# Predictions of a model fitted to DFT for materials that may not exist

[ML-r2SCAN] orthorhombic NaGaSnO4 (Pnma) (remark: without LO-TO splitting): highest optical phonon frequency at Γ = 734 cm⁻¹
[ML-r2SCAN] triclinic K2PdS8O26 (P-1) (remark: without LO-TO splitting): highest optical phonon frequency at Γ = 1425 cm⁻¹
[ML-r2SCAN+rVV10] trigonal B22P3SeS3 (P-3m1) (remark: without LO-TO splitting): highest optical phonon frequency at Γ = 1094 cm⁻¹
[ML-r2SCAN] monoclinic ZnNbO3F (P2_1/m) (remark: without LO-TO splitting): highest optical phonon frequency at Γ = 911 cm⁻¹
[ML-r2SCAN+U] CoTaO4 (I41md) (remark: without LO-TO splitting): highest optical phonon frequency at Γ = 869 cm⁻¹
[ML-r2SCAN] monoclinic tristrontium uranate (P2_1/c) (remark: without LO-TO splitting): highest optical phonon frequency at Γ = 710 cm⁻¹
[ML-r2SCAN] SnSi15S32 (I-4) (remark: without LO-TO splitting): highest optical phonon frequency at Γ = 616 cm⁻¹
[ML-r2SCANh] rhombohedral LuBiO3 (R-3) (remark: without LO-TO splitting): highest optical phonon frequency at Γ = 607 cm⁻¹
[ML-r2SCAN] triclinic potassium metaphosphate (P-1) (remark: without LO-TO splitting): highest optical phonon frequency at Γ = 1270 cm⁻¹
[ML-r2SCAN+rVV10] monoclinic K8In7BiSe16 (C2/c) (remark: without LO-TO splitting): highest optical phonon frequency at Γ = 239 cm⁻¹
[ML-r2SCAN] monoclinic La2WO6 (C2/c) (remark: without LO-TO splitting): highest optical phonon frequency at Γ = 878 cm⁻¹
[ML-PBEsol+U] tetragonal antimony trichloride difluoride (I-4) (remark: without LO-TO splitting): highest optical phonon frequency at Γ = 537 cm⁻¹
[ML-r2SCAN] triclinic Ca4Mg3Al2S10 (P-1) (remark: without LO-TO splitting): highest optical phonon frequency at Γ = 504 cm⁻¹
[ML-r2SCAN] tetragonal BaDy2Ge2N2O5 (P-42m) (remark: without LO-TO splitting): highest optical phonon frequency at Γ = 844 cm⁻¹
[ML-r2SCAN] trigonal BaTe2SnS4 (P3_121) (remark: without LO-TO splitting): highest optical phonon frequency at Γ = 342 cm⁻¹
[ML-r2SCAN+U] KNaSiF6 (Pna21) (remark: without LO-TO splitting): highest optical phonon frequency at Γ = 785 cm⁻¹
[ML-r2SCAN+rVV10] triclinic CuSiN2 (P-1) (remark: without LO-TO splitting): highest optical phonon frequency at Γ = 1018 cm⁻¹
[ML-r2SCAN+rVV10] tetragonal Hf6Cu7As4 (I4/mmm) (remark: without LO-TO splitting): highest optical phonon frequency at Γ = 254 cm⁻¹
[ML-r2SCAN+rVV10] trigonal SrAg2S2 (P-3m1) (remark: without LO-TO splitting): highest optical phonon frequency at Γ = 248 cm⁻¹
[ML-r2SCANh] CuNiO2 (Pm) (remark: without LO-TO splitting): highest optical phonon frequency at Γ = 594 cm⁻¹
[ML-r2SCAN] orthorhombic Ca3Cu2O5 (Cmce) (remark: without LO-TO splitting): highest optical phonon frequency at Γ = 632 cm⁻¹
[ML-r2SCAN] tetragonal Cs3K2Al5Zn2Ni3F30 (I4_1/a) (remark: without LO-TO splitting): highest optical phonon frequency at Γ = 692 cm⁻¹
[ML-r2SCAN] trigonal SrVTeO6 (P-31c) (remark: without LO-TO splitting): highest optical phonon frequency at Γ = 719 cm⁻¹
[ML-r2SCAN+rVV10] Ag2HfTe2S (Cmc21) (remark: without LO-TO splitting): highest optical phonon frequency at Γ = 323 cm⁻¹